Machine-learning estimates, not calculations

{"compound": "monoclinic HfO2", "system": "single Zr atom replacing Hf and one Ni atom in an interstitial position side by side", "method": "estimated HSE06", "complex binding energy with E_F at the host's own trapped hole's level [eV]": 0}
{"compound": "3C-SiC", "system": "complex of a N atom occupying a Si site and Pt substituting for C", "method": "estimated HSE06", "remark": "shallow levels aren't counted", "(+3/+2) level measured from the valence band maximum [eV]": 0.08}
{"compound": "α-Al2O3", "system": "extra, interstitial C atom beside Nb substituting for Al", "method": "surrogate HSE06", "pair binding energy at total charge 0 [eV]": 2.44}